Rough figures, taken from calculations and perturbed at random

approximate HSE06 hybrid DFT run on α-aluminum oxide, carbon–lanthanum defect pair (CO–LaAl) finished: binding energy E_b (C_O⁻¹ + La_Al⁰ ⇌ (C_O–La_Al)⁻¹, positive = bound) = 0.23 eV
approximate HSE06 hybrid DFT run on monoclinic HfO2 in P21/c, Lu on Hf's site next to interstitial F (remark: the host may rearrange around Lu_Hf–F_i(-1); Lu_Hf–F_i can rearrange into a lower defect) finished: (-1/-2) level relative to the valence band maximum = 1.41 eV